crystal & symmetry & method & remark & result \\
\hline
monoclinic ReIn$_{2}$Mg & P2/m & ML-r2SCAN & - & enthalpy of formation 0.07 eV per atom \\
1L MoS$_{2}$–a-Ta$_{0.6}$Ge$_{0.4}$O$_{2.3}$ interface & - & ML-r²SCAN with hybrid band edges & a learned potential made the glass; this method failed a lab check & electron barrier from MoS$_{2}$ into Ta$_{0.6}$Ge$_{0.4}$O$_{2.3}$ 1.30 eV \\
hexagonal BiTeCl (bismuth tellurochloride) & P6$_{3}$mc & ML-r²SCAN and r²SCAN+rVV10 & - & high-frequency dielectric constant ε$_{∞}$ 8.4 \\
melt-quenched amorphous arsenic-tellurium-selenium (27 at.% As, 27 at.% Te and 46 at.% Se) & - & ML-r²SCAN+rVV10 & a learned potential made the glass & Young's modulus 15.9 GPa \\
Nb$_{5}$Si$_{3}$ on Ge(100) & - & ML-r2SCAN & - & interfacial energy σ 1.26 J/m^2 \\
amorphous Sb93Ti7 oxynitride with 26% N & - & ML-HSE06 & a learned potential made the glass & estimated E$_{gap}$ (incl. tail states) 2.64 eV \\
triclinic Sn$_{2}$KC$_{2}$F$_{17}$ (1$\bar{1}$1) surface & P1 & ML-r2SCAN & - & ionisation energy 10.09 eV \\
orthorhombic Pd$_{4}$Ca$_{3}$As$_{4}$ & Pmmm & ML-r2SCAN & - & enthalpy of formation -0.97 eV per atom \\